Surrogate-model predictions

Task: estimate the surrogate r2SCAN+rVV10 result for Ba4As2O(101) with a TaGe2(0001) overlayer (remark: this method failed a lab check: work of separation).
Answer: interface separation energy 1.18 J/m²

Task: estimate the surrogate r2SCAN+rVV10 result for Pt(111) deposited on In2O3(110) (bixbyite type) (remark: this method failed a lab check: a work of adhesion's change between two substrates).
Answer: work of interfacial separation per unit area 1.62 J/m²